Predictions of a model fitted to DFT for real and hypothetical materials

ML-r2SCAN run on Cd4Mg2H9F3 (P21) finished: pressure coefficient of the band gap dE_g/dP = 15 meV/GPa
ML-r2SCAN run on Sr2Ir3AgPd4 (P-4m2) finished: ε_2 at 633 nm = 20
ML-r2SCAN run on Sn2AuAl (Pmmn) finished: absorption cross section per unit volume of a small sphere in water from 400 to 700 nm = 8.5 μm²/μm³
ML-r2SCAN run on Cu20Si4Ag3Au (Cmmm) finished: real part of the dielectric function at 633 nm = -11